Task: estimate the ML-r2SCAN meta-GGA result for ZnCu$_{6}$S$_{6}$ in R-3m, #166.
Answer: lowest unscreened intraband plasma energy over electric-field directions 1.37 eV

Q: What does ML-r²SCAN+rVV10 give for La2NiAs in R-3m?
A: The lowest unscreened intraband plasma energy over electric-field directions is 2.56 eV.